Calculated results with some random noise added

| compound | space group | case | functional | remark | result |
|---|---|---|---|---|---|
| baddeleyite (ZrO$_{2}$) | - | Mg-Mg pair (Mg$_{\mathrm{Zr}}$–Mg$_{\mathrm{Zr}}$) | approximate HSE06 | - | transition level below conduction band (-2/-4) 3.01 eV |
| m-HfO$_{2}$ | - | Sn-F pair (Sn$_{\mathrm{Hf}}$–F$_{\mathrm{O}}$) | approximate HSE06 | - | transition level below conduction band (+1/-1) 1.55 eV |
| alpha-Al$_{2}$O$_{3}$ | R$\bar{3}$c | N-Ca pair (N$_{\mathrm{O}}$–Ca$_{\mathrm{Al}}$) | approximate HSE06 | the host may rearrange around Ca_Al–N_O(+2) | transition level below conduction band (+2/0) 6.22 eV |